| crystal | theory | remark | electron barrier height [eV] |
|---|---|---|---|
| a-Al₂Si₂O₇/In₂AsP insulator-semiconductor interface | ML-r²SCAN with hybrid band edges | a learned potential made the glass; this method failed a lab check | 4.3 |
| a-LaO₀.₉₁N₀.₃₉/4H-SiC insulator-semiconductor interface | ML-r²SCAN with hybrid band edges | a learned potential made the glass; this method failed a lab check | -0.5 |
| a-Ga₀.₇Hf₀.₃O₁.₆₅/WS₂ monolayer insulator-semiconductor interface | ML-r²SCAN with hybrid band edges | a learned potential made the glass; this method failed a lab check | 0.5 |
| a-P₀.₇La₀.₃O₂.₂/MoS₂ monolayer insulator-semiconductor interface | ML-r²SCAN with hybrid band edges | a learned potential made the glass; this method failed a lab check | 3.5 |
| a-Ca₀.₅Hf₀.₅O₀.₉₁N₀.₃₉/MoS₂ monolayer insulator-semiconductor interface | ML-r²SCAN with hybrid band edges | a learned potential made the glass; this method failed a lab check | 2.7 |
| a-Ta₀.₉Tb₀.₁O₂.₄/WSe₂ monolayer insulator-semiconductor interface | ML-r²SCAN with hybrid band edges | a learned potential made the glass; this method failed a lab check; 4f levels left out | 0.4 |
| a-Ti₀.₆Hf₀.₄O₂/SiGe₃ insulator-semiconductor interface | ML-r²SCAN with hybrid band edges | a learned potential made the glass; this method failed a lab check | 1.1 |
| a-Dy₂Hf₂O₇/MoS₂ monolayer insulator-semiconductor interface | ML-r²SCAN with hybrid band edges | a learned potential made the glass; this method failed a lab check; 4f levels left out | 3.1 |
| a-Hf₂La₂O₇/MoSe₂ monolayer insulator-semiconductor interface | ML-r²SCAN with hybrid band edges | a learned potential made the glass; this method failed a lab check | 3.0 |
| a-Si₀.₈Hf₀.₂O₁.₄₅N₀.₃₆/SiGe₃ insulator-semiconductor interface | ML-r²SCAN with hybrid band edges | a learned potential made the glass; this method failed a lab check | 3.1 |
| a-Si₀.₇Hf₀.₃O₂/InP insulator-semiconductor interface | ML-r²SCAN with hybrid band edges | a learned potential made the glass; this method failed a lab check | 4.0 |
| a-GeO₂/GaAs insulator-semiconductor interface | ML-r²SCAN with hybrid band edges | a learned potential made the glass; this method failed a lab check | 0.9 |
| a-Si₀.₈Al₀.₂O₁.₉/4H-SiC insulator-semiconductor interface | ML-r²SCAN with hybrid band edges | a learned potential made the glass; this method failed a lab check | 2.6 |
| a-Ti₀.₇Ga₀.₃O₁.₈₅/GaN insulator-semiconductor interface | ML-r²SCAN with hybrid band edges | a learned potential made the glass; this method failed a lab check | 0.9 |
| a-Si₀.₈P₀.₂O₂.₁/GaN insulator-semiconductor interface | ML-r²SCAN with hybrid band edges | a learned potential made the glass; this method failed a lab check | 4.1 |
| a-Ca₀.₆Ga₀.₄O₁.₂/GaN insulator-semiconductor interface | ML-r²SCAN with hybrid band edges | a learned potential made the glass; this method failed a lab check | 1.0 |
| a-Al₀.₈Nd₀.₂O₀.₉₁P₀.₃₉/GaN insulator-semiconductor interface | ML-r²SCAN with hybrid band edges | a learned potential made the glass; this method failed a lab check; 4f levels left out | 1.8 |
| amorphous ZnO on InAs | ML-r²SCAN with hybrid band edges | a learned potential made the glass; this method failed a lab check | 0.9 |
| a-Sr₂Ta₂O₇/GaN insulator-semiconductor interface | ML-r²SCAN with hybrid band edges | a learned potential made the glass; this method failed a lab check | 1.9 |
| a-Zr₀.₆Be₀.₄O₀.₉₇N₀.₄₂/4H-SiC insulator-semiconductor interface | ML-r²SCAN with hybrid band edges | a learned potential made the glass; this method failed a lab check | -0.1 |
| a-Y₀.₉N₀.₁O₁.₆/GaN insulator-semiconductor interface | ML-r²SCAN with hybrid band edges | a learned potential made the glass; this method failed a lab check | 1.5 |
| a-HoNdO₃/WS₂ monolayer insulator-semiconductor interface | ML-r²SCAN with hybrid band edges | a learned potential made the glass; this method failed a lab check; 4f levels left out | 3.1 |
| a-In₀.₆Zn₀.₄O₁.₃/InAlAs₂ insulator-semiconductor interface | ML-r²SCAN with hybrid band edges | a learned potential made the glass; this method failed a lab check | -1.3 |
| a-Pr₀.₇Mg₀.₃O₁.₃₅/GaN insulator-semiconductor interface | ML-r²SCAN with hybrid band edges | a learned potential made the glass; this method failed a lab check; 4f levels left out | 1.4 |